Surrogate-model predictions

When CuRhO$_{2}$(10$\bar{1}$4) (R$\bar{3}$m) grown on Ca$_{3}$SnO(110) (Pm$\bar{3}$m) is calculated with estimated r2SCAN+rVV10, the work of separation is 3 J/m².

We ran estimated r2SCAN+rVV10 on Fd-3m Ti2C(110) on F-43m NbRuSb(110) (remark: this method failed a lab check: work of separation) and found that its work of separation is 3.2 J/m².